Estimates from a network trained on simulations for real and hypothetical materials

We ran ML-r2SCAN on CsLaF4(100) surface [Pnma] (from the bulk band edges) and found that its electron affinity is 0.16 eV. When Nb3AuZn [P2_13] is calculated with ML-r2SCAN, the Poisson ratio is 0.346. When RbBa2PaTeSe6 [P-1] is calculated with ML-r²SCAN+rVV10, the distance to the next valence band is 0.294 eV. We ran ML-r²SCAN shifted to the HSE06 gap on Sc2AlInN4 [R-3m] and found that its refractive index at long wavelengths is 2.60. We ran ML-r2SCAN on MgIn4 [P4/mmm] and found that its hydrostatic bulk modulus is 42 GPa. When Ba2CuBiO6 [P2_1/c] (at 300 K) is calculated with ML-r2SCAN, the frequency below which heat is carried (50%) is 44.7 cm-1. When NiAg4 [Cmmm] is calculated with ML-r2SCAN, the plasmonic quality −ε1/ε2 at 633 nm is 0.90. When a platinum monogermanide (001)/lanthanum scandate (100) Schottky contact is calculated with ML-r²SCAN+rVV10 with HSE06 band edges (remark: this method failed a lab check), the hole barrier is 3.49 eV. We ran ML-r²SCAN shifted to the HSE06 gap on KBBeF6 [P2_1/m] and found that its predicted onset above band gap is 0.451 eV. We ran ML-r²SCAN+U on Y4MgMn3O12 [P-1] and found that its log moment slope with log volume is 0.27. We ran ML-r2SCAN on Ca2IrAl3 [P6_3/mmc] and found that its daylight through a 10 nm film is 24.6 %. When Li4P2O7 [P-1] is calculated with ML-r2SCAN, the electron Frohlich coupling is 2.42. When AuPd2Ag [P4/mmm] is calculated with ML-r2SCAN, the resistivity times mean free path along worst axis is 11.3 ×10⁻¹⁶ Ω m². When Cs3Ag2Bi2P3O13 [P-1] is calculated with ML-r²SCAN shifted to the HSE06 gap, the onset of direct absorption at 10 per μm is 5.21 eV. We ran ML-r2SCAN on Fe2Co2In [R-3m] and found that its permittivity at 633 nm (ε1) is -3.6. We ran ML-r2SCAN on Ca3Dy2Ti4AgIr4 [P4/nmm] and found that its states at Fermi level is 0.81 per eV per atom. When Ho4As3PS16 [P1] is calculated with ML-r²SCAN+rVV10, the transverse sound speed is 1.97 km/s. When Ba6PdPt [P-31c] is calculated with ML-r2SCAN, the formation energy with spin-orbit coupling is -0.42 eV/atom. When Zn3In10Sb2As8P6 [P-3m1] is calculated with ML-r²SCAN+rVV10 shifted to the HSE06 gap, the onset of direct absorption at 10 per μm is 1.73 eV. When TaMn12 [I4/mmm] is calculated with ML-r2SCAN, the predicted band gap with spin-orbit coupling is 0.00 eV. We ran ML-r2SCAN on V2PdPt5 [Pbam] and found that its hydrostatic bulk modulus is 239 GPa. We ran ML-r2SCAN on SrRh2P2 [I4/mmm] and found that its vibrational free energy (298 K) is -11 meV/atom. We ran ML-r²SCAN+U on CdMn(CO3)2 [R-3] (at 300 K) and found that its heat capacity weighted anharmonic linewidth percent of frequency is 2.33. When La10Si8O3(10-10)/nickel monoaluminide (110) is calculated with ML-r²SCAN+rVV10, the contact potential is -1.98 eV.